# Machine-learning estimates for materials that may not exist

ML-r2SCAN with hybrid band edges run on amorphous Y0.8Nb0.2O1.7/GaN heterojunction (remark: a learned potential made the glass; this method failed a lab check) finished: conduction band offset (barrier for electrons) = 1.27 eV
ML-r2SCAN+rVV10 run on amorphous hafnium gallium oxynitride (Ga/(Hf+Ga) = 0.39, N/(N+O) = 0.37) (remark: a learned potential made the glass) finished: formation energy E_f = -2.41 eV atom⁻¹
ML-r2SCAN+rVV10 run on rubidium scandium magnesium telluride RbScMgTe3 in Cmcm, orthorhombic finished: formation energy = -1.32 eV atom⁻¹
ML-r2SCAN+rVV10 run on P4/mmm TiAl(110)/C2/c SrSiO3(10-1) interface (remark: this method failed a lab check) finished: interface separation energy = 0.90 J/m2